Output of a DFT surrogate:

Compound & Symmetry & System & Method & Remark & Result \\
\hline
Zn$_{4}$FrP$_{3}$ & P4/mmm, #123 & point defect Fe$_{Fr}$ & ML-r2SCAN+rVV10 with HSE06 band edges & further charges may be stable & trap level E$_{t}$ − E$_{v}$ (-1/0) 0.79 eV \\
silica (100) (P4$_{1}$2$_{1}$2)/copper gallium sulfide (101) & - & - & ML-r2SCAN+rVV10 & this method failed a lab check & interfacial work of separation 1.77 J/m2 \\
Mn3As2 & C2/m & - & ML-r²SCAN & - & free-carrier plasma frequency 1.84 eV \\
ordered Cd$_{0.5}$Zn$_{0.5}$GeP$_{2}$ & Pmm2, #25 & - & ML-r²SCAN & without LO-TO splitting & highest phonon wavenumber at q = 0 (without LO–TO splitting) 401 cm-1 \\
amorphous SiO2/HfO2 with an oxide layer of 50% Mo and 50% Ga & - & - & ML-r²SCAN & a learned potential made the glass; this method failed a lab check; the HfO2 is largely crystalline & ΔVt -0.017 V \\
CdY$_{2}$Si$_{3}$S$_{7}$ & Cmc2$_{1}$, #36 & point defect V$_{Y}$ & ML-r2SCAN+rVV10 with HSE06 band edges & further charges may be stable & trap level E$_{t}$ − E$_{v}$ (0/+1) 0.17 eV \\
Ta3GaRh2Au2 & C2/m & - & ML-r²SCAN & - & free-carrier plasma frequency 3.56 eV \\
CdSr$_{2}$O$_{2}$Cl$_{2}$ & C2/m, #12 & - & ML-r2SCAN and r2SCAN+rVV10 & - & electronic dielectric constant 3.31 \\